Crystal & Space group & Functional & Elastic shear modulus [GPa] \\
\hline
CaMgCrO4 & C2/m & ML-r²SCAN+U & 56 \\
Sr2NiFe10Sn2O22 & P-3m1 & ML-r²SCAN+U & 66 \\
AgRhSn2 & C2/m & ML-r²SCAN & 36 \\
SrMnGa2Si & P4/mmm & ML-r²SCAN & 45 \\
Rb3Fe2Br9 & P63/mmc & ML-r²SCAN+rVV10 & 8 \\
Na2USnSe4 & P2/m & ML-r²SCAN+rVV10 & 23 \\
HgPt2Te3 & P-3m1 & ML-r²SCAN+rVV10 & 25 \\
ZrPt2Si2 & P4/nmm & ML-r²SCAN & 48 \\
ScCo2RhS3O3 & P21/c & ML-r²SCAN+U & 66 \\
Hf8NbTe7Se32 & C2/m & ML-r²SCAN & 12 \\
Mg6Sc18Sn8Ir3Pd & C2/m & ML-r²SCAN & 43 \\
Hf2GeBiIr2Rh2 & P3m1 & ML-r²SCAN & 45 \\
FeCoNi & Cmmm & ML-r²SCAN & 90 \\
GaSi & I41/amd & ML-r²SCAN & 38 \\
Hf8Pd3Cu & P4/mmm & ML-r²SCAN & 60 \\
ordered PtIn1.5Al0.5 & P4/mcc & ML-r²SCAN & 32 \\